WIr3 on diamond(110) by ML-r2SCAN with HSE06 band edges (remark: this method failed a lab check) -> n-type Schottky barrier height 4.32 eV
cesium titanium fluoride Cs$_{5}$TiF$_{9}$ (#3) by ML-r2SCAN meta-GGA -> low-frequency dielectric constant 8.2
intermetallic BaPd (#63), neutral missing barium atom (V$_\text{Ba}$), Ba-rich by ML-r2SCAN meta-GGA -> E$_{f}$ 2.81 eV
InP/AlAsSb (25% Sb) interface, strained to InP (110) by ML-HSE06 with spin–orbit coupling (remark: this method failed a lab check) -> barrier height for holes going from InP to AlAs$_{0.75}$Sb$_{0.25}$ -0.31 eV
yttrium magnesium gold oxide YMgAuO$_{3}$ (#14) by ML-HSE06 hybrid DFT -> predicted electronic band gap 3.16 eV
Zn$_{2}$OSe (#122), missing zinc atom (V$_\text{Zn}$) by ML-HSE06 hybrid DFT (remark: further charges may be stable) -> donor level (0/+) above E$_{v}$ 0.41 eV
Cu2TaTe2S (Cmc21) by ML-HSE06 hybrid DFT -> predicted electronic band gap 0.00 eV
Ni on GaP(001) by ML-r2SCAN meta-GGA -> specific interfacial energy 0.20 J/m²
LaSe$_{3}$ homobilayer by ML-r2SCAN+rVV10 (remark: this method failed a lab check) -> separation energy per unit area 0.343 J/m²
ZnGa$_{2}$Te$_{4}$ (zinc gallium telluride) (#82) by ML-r2SCAN and r2SCAN+rVV10 -> low-frequency dielectric constant 11.5
intermetallic Au$_{4}$ZnIn$_{3}$ (#31) by ML-r2SCAN meta-GGA -> electron-phonon resistivity at 300 K 17.6 μΩ-cm
scandium zirconium titanium nitride Sc$_{3}$ZrTi$_{2}$N$_{6}$ (#12) by ML-r2SCAN meta-GGA -> predicted electronic band gap 0.00 eV
LaSb3O9 (Cmcm), Sn on Sb's site by ML-r2SCAN with HSE06 band edges (remark: further charges may be stable) -> acceptor ionization energy (−/0) 1.10 eV
intermetallic MnNi$_{2}$Rh (#49) by ML-r2SCAN meta-GGA -> r2SCAN plasma frequency 4.46 eV
amorphous Sb20Se70Te10 by ML-r2SCAN+D3 (remark: a learned potential made the glass) -> ΔE$_{f}$ -0.02 eV/atom
Sn$_{0.54}$Zr$_{0.31}$Ca$_{0.15}$O$_{1.85}$ glass by ML-r2SCAN with HSE06's shift (remark: a learned potential made the glass; this method failed a lab check) -> predicted Tauc optical gap 3.63 eV
glassy Ca47Ba22P31 (at.%) by ML-r2SCAN meta-GGA (remark: a learned potential made the glass; the modulus is about 15% above a fully relaxed glass's) -> elastic modulus 29.1 GPa
rhombohedral RbYS$_{2}$(0001) covered by cubic BeSe(111)A by ML-r2SCAN+rVV10 with HSE06 band edges -> barrier height for holes going from BeSe to RbYS$_{2}$ -2.51 eV
fcc Pt(100)/hexagonal WN(10-12) junction by ML-r2SCAN+rVV10 (remark: this method failed a lab check) -> work of separation per unit area 5.85 J/m²
amorphous Zr47Te31Al22 oxide by ML-r2SCAN meta-GGA (remark: a learned potential made the glass) -> static dielectric constant 17.1
strontium rhodium molybdenum oxide Sr$_{3}$Rh$_{2}$MoO$_{9}$ (#216) by ML-r2SCAN+U and PBEsol+U -> low-frequency dielectric constant 32.8
Cs$_{4}$Sr$_{3}$Ge$_{4}$Se$_{11}$S$_{2}$ (#15) by ML-HSE06+D3 -> predicted electronic band gap 2.72 eV
lanthanum gold indium selenide La$_{2}$AuInSe$_{5}$ (#36) by ML-r2SCAN+rVV10 -> bulk modulus B$_{0}$ 63 GPa
TiN(001)/molybdenum disilicide-structured MoSi$_{2}$(110) interface by ML-r2SCAN+rVV10 (remark: this method failed a lab check) -> interface separation energy 2.06 J/m²
monoclinic LiScPu2O6 (P21/c, #14) by ML-r2SCAN meta-GGA -> bulk modulus B$_{0}$ 133 GPa
MnAsSn (P-6m2) by ML-r2SCAN meta-GGA -> Drude plasma frequency 5.06 eV
InAs0.875P0.125/In0.75Al0.25As0.75Sb0.25 on GaSb(001) by ML-HSE06 with spin–orbit coupling (remark: this method failed a lab check) -> barrier height for electrons going from InAs$_{0.875}$P$_{0.125}$ to In$_{0.75}$Al$_{0.25}$As$_{0.75}$Sb$_{0.25}$ 0.32 eV
a-SiO$_{2}$/a-HfO$_{2}$ (oxide layer: 50% Ba + 50% B) by ML-r2SCAN meta-GGA (remark: a learned potential made the glass; this method failed a lab check; the HfO2 is largely crystalline) -> threshold voltage shift ΔV$_{th}$ -0.967 V
Si$_{0.71}$Y$_{0.18}$Sr$_{0.11}$O$_{1.8}$ glass by an ML model of a learned potential -> mass density (ρ) 3.00 g/cm3
La$_{6}$Al$_{8}$Ga$_{4}$Ir$_{6}$Pd$_{3}$O$_{3}$ (#160) by ML-r2SCAN meta-GGA -> Drude plasma frequency 2.72 eV
cesium sodium phosphide CsNa$_{2}$P$_{11}$ (#4), barium-for-cesium substitution (Ba$_\text{Cs}$) by an ML model of the study of a defect (r2SCAN+rVV10, against HSE06's band edges) (remark: further charges may be stable) -> formation energy of the defect with the Fermi level at mid-gap, under growth conditions that favour it 0.96 eV
FeTaO$_{4}$ (iron(III) tantalate) (#109) by ML-HSE06, on the structure from r2SCAN+U -> optical permittivity ε$_{opt}$ 5.30